Learned estimates of DFT results for possibly hypothetical materials (not calculations).

When AgGaCr$_{4}$O$_{8}$ [F$\bar{4}$3m] (300 K) is calculated with ML-r2SCAN, the κ$_{lat}$ without phonon-isotope scattering is 10.4 W/(m K). When amorphous B62Sr22Hf16 oxide is calculated with ML-r²SCAN+rVV10 (remark: a learned potential made the glass), the formation energy relative to the pure elements is -2.98 eV/atom. When a-HfO$_{2}$–Sc$_{2}$O$_{3}$–SiO$_{2}$ (74.9 mol% HfO$_{2}$, 17 mol% Sc$_{2}$O$_{3}$, 8.2 mol% SiO$_{2}$) is calculated with ML-r2SCAN (remark: a learned potential made the glass), the total dielectric constant (electronic + ionic) is 18.2. When a V$_{3}$Tc/a-SiO$_{2}$ stack is calculated with ML-r2SCAN (remark: a learned potential made the glass), the unrelaxed interfacial separation energy per unit area is 2.21 J m-2. We ran ML-r²SCAN+U on Ca2AlFeB6O14 [Amm2] (at 300 K) and found that its κ$_{lat}$ without phonon-isotope scattering is 5.4 W/(m K). We ran ML-HSE06 on La$_{4}$Sc$_{2}$GaFeO$_{12}$ [C2] and found that its estimated bandgap is 4.15 eV. When a-Se$_{40}$Te$_{31}$Ge$_{29}$ is calculated with ML-r²SCAN with HSE06's shift (remark: a learned potential made the glass; this method failed a lab check), the estimated optical band gap (Tauc) is 0.98 eV. We ran ML-r2SCAN on La$_{3}$Pt$_{8}$Sn [I$\bar{4}$m2] and found that its estimated bandgap is 0.00 eV. We ran ML-r2SCAN on K$_{3}$Zn$_{12}$P$_{13}$Pt [P6$_{3}$mc] and found that its bulk elastic modulus is 71 GPa. We ran ML-r²SCAN with HSE06's shift on a-Ta$_{2}$O$_{5}$–BaO–SiO$_{2}$ (29.9 mol% Ta$_{2}$O$_{5}$, 57.1 mol% BaO, 13 mol% SiO$_{2}$) (remark: a learned potential made the glass; this method failed a lab check) and found that its estimated optical band gap (Tauc) is 5.27 eV. We ran ML-r²SCAN+D3 on a-Se$_{72}$Si$_{13}$S$_{11}$Ge$_{4}$ (remark: a learned potential made the glass) and found that its estimated E$_{g}$ excluding tail states is 1.86 eV. We ran ML-r²SCAN with HSE06 band edges on a substitutional antimony impurity at the tin site (SbSn) in Ta$_{2}$RuPtSn$_{2}$ [I$\bar{4}$2d] (remark: further charges may be stable) and found that its transition level ε(0/−) measured from the VBM is 1.54 eV.